Surrogate-model predictions

Task: estimate the ML-predicted r²SCAN+rVV10 result for B2O3 (01-11) on ZnTe (110).
Answer: work of separation 0.21 J/m²

Q: What does ML-predicted r²SCAN+rVV10 give for HfMo2 (100) on HfH2 (101)?
A: The work of separation is 3.21 J/m².

Q: What does ML-predicted r²SCAN+rVV10 give for TlBr (110) on WSe2 (0001)?
A: The work of separation is 0.32 J/m².

Task: estimate the ML-predicted r²SCAN+rVV10 result for Fd-3m Pd13Te3(100) on P42/mnm IrO2(110).
Answer: work of separation 2.38 J/m²

Q: What does ML-predicted r²SCAN+rVV10 give for P42/mnm SnO2(110) on I-42m Cu2CdSnTe4(101)?
A: The work of separation is 1.07 J/m².

Task: estimate the ML-predicted r²SCAN+rVV10 result for ErMg (100) on Ir2P (110).
Answer: work of separation 4.25 J/m²

Q: What does ML-predicted r²SCAN+rVV10 give for the V (110)–B-terminated aluminium diboride-structured ScB2 (0001) interface (remark: this method has passed no lab check, and failed one on pairs that react)?
A: The work of separation is 6.99 J/m².

Q: What does ML-predicted r²SCAN+rVV10 give for I4/m Ti5Se4(110) on Im-3m Li(111)?
A: The work of separation is 1.07 J/m².

Task: estimate the ML-predicted r²SCAN+rVV10 result for Pm-3m LuMg(100) on Fm-3m TiN(100).
Answer: work of separation 2.05 J/m²

Q: What does ML-predicted r²SCAN+rVV10 give for Pm-3m HoRh(111) on Pm-3m ScAl3(100)?
A: The work of separation is 3.51 J/m².

Task: estimate the ML-predicted r²SCAN+rVV10 result for P42/mmc PtS(110) on P-3m1 HfSe2(0001).
Answer: work of separation 0.44 J/m²

Q: What does ML-predicted r²SCAN+rVV10 give for SrHg (100) on Ge (100) (remark: this method failed a lab check: work of separation)?
A: The work of separation is 2.71 J/m².